These calculated values have been blurred a little, so none is exact.

With exchange and correlation described by approximate r²SCAN, the interfacial segregation energy (Si bulk reference) for S incorporated on Ge or Si sites at the boundary between the Si0.5Ge0.5 layer and the underlying Si(111) (sheet concentration of 0.65×10¹⁴ atoms/cm²) (remark: the alloy is an ordered stand-in) is about 0.00 eV.
Result for interfacial Na_i in Si0.5Ge0.5/Si(111) (sheet concentration of 0.65×10¹⁴ atoms/cm²) (remark: the alloy is an ordered stand-in), approximate r²SCAN level, interfacial segregation energy (Si bulk reference): -0.23 eV.
The interfacial segregation energy (Ge bulk reference) that approximate r²SCAN assigns to P in place of Ge or Si at the interface of Ge on Si(111) (1.95×10¹⁴ per cm²) is about -0.35 eV.
In the case of Sc replacing Al, Ga or In at the interface of In0.5Al0.5As grown on (001) In0.5Ga0.5As (sheet concentration of 1.44×10¹⁴ atoms/cm²), the interfacial segregation energy relative to bulk In0.5Al0.5As from approximate r²SCAN is about -0.07 eV.
Approximate HSE puts the interfacial segregation energy relative to bulk GaN for the AlN/GaN(0001) heterostructure with an interfacial N atom replaced by Se (sheet concentration of 2.85×10¹⁴ atoms/cm²) at -0.01 eV.
If you need the interfacial segregation energy (Si bulk reference) for Ga in place of Ge or Si at the interface of Si on Si0.75Ge0.25(001) (0.83×10¹⁴ per cm²) (remark: the alloy is an ordered stand-in), approximate r²SCAN gives about -0.1 eV.
System: the In0.25Ga0.75As/GaAs(001) heterostructure with an interfacial As atom replaced by Sb (sheet concentration of 1.56×10¹⁴ atoms/cm²); functional: approximate r²SCAN; interfacial segregation energy relative to bulk In0.25Ga0.75As: -0.03 eV.
The table lists the approximate r²SCAN interfacial segregation energy (Ge bulk reference) for interfacial H_i in Si0.5Ge0.5/Ge(001) (sheet concentration of 0.78×10¹⁴ atoms/cm²) (remark: the alloy is an ordered stand-in) as -0.15 eV.
Within the approximate HSE approximation, the interfacial segregation energy relative to bulk In0.5Ga0.5P for Mg replacing Al, Ga or In at the interface of In0.5Al0.5P grown on (001) In0.5Ga0.5P (sheet concentration of 1.55×10¹⁴ atoms/cm²) takes the value about 0.04 eV.
The approximate r²SCAN data give the interfacial segregation energy (Si bulk reference) for Mg in place of Ge or Si at the interface of Si0.75Ge0.25 on Si(001) (1.69×10¹⁴ per cm²) (remark: the alloy is an ordered stand-in) as about -0.23 eV.
We report the approximate r²SCAN interfacial segregation energy (Ge bulk reference) for Sb substituting for Ge at the interface between GaAs and the Ge(001) substrate (sheet concentration of 0.78×10¹⁴ atoms/cm²) as about -0.13 eV.
At the approximate r²SCAN level, the interfacial segregation energy relative to bulk GaAs for the AlAs/GaAs(001) heterostructure with an interfacial As atom replaced by Te (sheet concentration of 0.78×10¹⁴ atoms/cm²) is 0.0 eV.
Approximate r²SCAN | interfacial H_i in Si0.5Ge0.5/Si(111) (sheet concentration of 1.95×10¹⁴ atoms/cm²) (remark: the alloy is an ordered stand-in) | interfacial segregation energy relative to bulk Si0.5Ge0.5 | -0.05 eV
In the approximate r²SCAN description of Ge in place of Al, Ga or In at the interface of In0.5Al0.5As on In0.5Ga0.5As(001) (0.72×10¹⁴ per cm²), the interfacial segregation energy relative to bulk In0.5Al0.5As is about -0.14 eV.
Checked the approximate r²SCAN interfacial segregation energy (Si bulk reference) for Zn_Ge or Zn_Si at the interface between Si and the Si0.75Ge0.25(001) substrate (sheet concentration of 1.66×10¹⁴ atoms/cm²) (remark: the alloy is an ordered stand-in) and got about -0.22 eV.
According to approximate r²SCAN, the interfacial segregation energy relative to bulk GaAs for the Sc-for-Al or Sc-for-Ga substitution at the heterointerface of Al0.25Ga0.75As on (001)-oriented GaAs (sheet concentration of 0.78×10¹⁴ atoms/cm²) equals about -0.03 eV.
